Machine-learning estimates, not calculations

estimated HSE06 run on wurtzite AlN, Mg on Al's site next to interstitial Mn (remark: shallow levels aren't counted) finished: ε(+2/+1) − E_V = 1.34 eV
ML-HSE06 run on θ-Al2O3, carbon substituting for oxygen next to lithium replacing an aluminum atom (remark: shallow levels aren't counted) finished: ε(+5/+4) referenced to the valence band edge = 0.08 eV
estimated HSE06 run on monoclinic ZrO2, substitutional S on the O sublattice next to Sr substituting for Zr (remark: shallow levels aren't counted) finished: 0/-2 thermodynamic level (from VBM) = 2.46 eV
ML-predicted HSE06 run on quartz (SiO2) (P3221), extra N atom between lattice sites adjacent to a single Sn atom replacing Si (remark: shallow levels aren't counted) finished: position of the +1/0 level above the VBM = 2.58 eV
surrogate HSE06 run on HfO2 (Pca21), substitutional C on the Hf site as a nearest neighbour of W occupying one Hf site (remark: shallow levels aren't counted) finished: transition level above valence band (-2/-3) = 4.89 eV
estimated HSE06 run on HfZrO4 (Pc), substitutional Sb on the Zr sublattice next to an extra, interstitial H atom, an ordered alloy (remark: shallow levels aren't counted) finished: E(+2/0) − E_VBM = 3.65 eV
surrogate HSE06 run on rutile GeO2, nearest-neighbor pair of potassium in place of one germanium atom and a Be_Ge substitution (remark: shallow levels aren't counted) finished: (-3/-4) level measured from the valence band maximum = 2.71 eV
surrogate HSE06 run on 4H-SiC, interstitial Cr atom in the first coordination shell of substitutional Br on the C site (remark: shallow levels aren't counted) finished: transition level above valence band (+3/+2) = 1.25 eV
estimated HSE06 run on wurtzite GaN (P63mc), K_Ga-V_N pair (remark: shallow levels aren't counted) finished: ε(+3/+1) − E_V = 0.18 eV
ML-estimated HSE06 run on bixbyite In2O3 (Ia-3), Cd_In substitution beside a C atom occupying an O site (remark: shallow levels aren't counted) finished: E(+5/+3) − E_VBM = 1.87 eV
ML-predicted HSE run on diamond (C), substitutional S atom next to a substitutional vanadium atom (remark: shallow levels aren't counted) finished: (0/−1) charge transition level above the VBM = 4.35 eV
ML-predicted HSE06 run on β-Ga2O3, Li_i interstitial beside Nb in place of one Ga atom (remark: shallow levels aren't counted) finished: transition level above valence band (+3/+2) = 2.46 eV